However they are worded, all statements below give machine-learned estimates of the named method's results, not calculations or measurements. Some random noise has been added.

According to ML-estimated r2SCAN, the best-site segregation energy (interface minus semiconductor interior) for an extra Zn atom between lattice sites at the boundary between Si(001) and a film of amorphous Al0.6Nd0.4O1.5 (remark: an idealized interface; a learned potential made the glass) equals about -0.2 eV.
For a system consisting of an extra vanadium atom between lattice sites trapped by a monovacancy with three Ge substituted in its first shell in silicon, the ML-estimated HSE06 interstitial trapping energy (energy before capture minus energy after, neutral charge states throughout) is 3.5 eV.
The entry for interstitial Al and a single Sr atom replacing Si in adjacent positions in the Si (Fd-3m) lattice records the ML-estimated HSE06 neutral complex binding energy as 3.4 eV.
The ML-estimated r2SCAN result for the segregation energy (energy change on moving the dopant from inside the semiconductor to its most stable interface site) of one Cr atom in an interstitial position where Pb (fcc) meets SiGe(001) (remark: an idealized interface) is about -1.10 eV.
Result for Se at a site normally held by Ge at the Ge(111) face beneath a layer of Os (remark: an idealized interface), ML-estimated r2SCAN level, segregation energy (minimum dopant energy over interface sites minus its energy within the semiconductor): -1.97 eV.
The predicted segregation energy (best interface site versus semiconductor bulk, negative values favour pile-up) for interstitial Pt at the RhSi (FeSi type)/SiGe(001) interface (remark: an idealized interface), using ML-estimated r2SCAN, is about -2.3 eV.
Applied to the Mo/Ge(111) interface with the Hf_i defect (remark: an idealized interface), ML-estimated r2SCAN gives the segregation energy as -3.0 eV.
In the ML-estimated HSE06 description of Ba occupying one Al site as a nearest neighbour of the Cl-on-O substitution in α-Al2O3, the pair binding strength (energy by which the neutral pair lies below its separate neutral constituents) is about 6.31 eV.
Question: For the Hf interstitial at the plane of contact between ZrGe2 and Si(001) (remark: an idealized interface), what is the segregation energy (negative when the best interface site is more stable than a site inside the semiconductor) in ML-estimated r2SCAN? Answer: -2.2 eV.
At the ML-estimated HSE06 level, the neutral-pair binding energy for a complex of an extra Au atom between lattice sites and substitutional Bi at nearest-neighbour separation in Si (Fd-3m) is 0.5 eV.
ML-estimated HSE06 binding energy for Ni at an interstitial site and an extra Fe atom between lattice sites side by side in diamond (remark: all defects neutral): 4.4 eV.
Modelling Cu(111) in contact with TiSi-ended Ti5Si3(0001) (Mn5Si3 structure) across an interface containing S at 2.1 atoms per nm² (remark: not checked against measurements) with ML-estimated r2SCAN, one finds that the work of separation is 1.3 J/m².
For a system consisting of a pair of adjacent defects in Si (Fd-3m) comprising Mo on a host lattice site and P substituting for Si, the ML-estimated HSE06 binding energy (cost of moving the two defects far apart, all species neutral) is about 1.9 eV.
For the minimum segregation energy (interface minus semiconductor interior, at the most favourable site) of the O interstitial at the LaGe (relaxed from COD 7222537)/Ge(110) interface (remark: an idealized interface), ML-estimated r2SCAN yields -3.4 eV.
ML-estimated HSE06 | the defect in silicon made by adding a single Pt interstitial to a vacant site bordered by one B in substitutional positions (remark: all defects neutral) | interstitial-to-cluster binding energy | about 4.94 eV
For reference, the ML-estimated r2SCAN relaxed work of separation for the Cu(111)/Si-ended X1 oxyorthosilicate-type La2SiO5(010) interface after the addition of C at 3.2 atoms per nm² (remark: not checked against measurements) is 0.7 J/m2.
For an extra O atom between lattice sites and substitutional Bi on the Ge site on neighbouring sites in SiGe, ordered as zinc blende (the real alloy is random), the ML-estimated HSE06 binding energy (cost of moving the two defects far apart, all species neutral) is 0.3 eV.
Q: What is the ML-estimated HSE06 defect-pair binding energy for the Hf-on-Ge substitution and As occupying one Ge site side by side in SiGe, ordered as zinc blende (the real alloy is random) (remark: all defects neutral)? A: about 0.70 eV.
